Rough figures, taken from calculations and perturbed at random

Task: estimate the approximate HSE06 result for a nearest-neighbor pair of substitutional Hf on the Al sublattice and C substituting for O in corundum (Al2O3) (remark: C_O–Hf_Al(+4) may not be converged; the host may rearrange around C_O–Hf_Al(+4)).
Answer: +4/+3 level, VBM-referenced 2.65 eV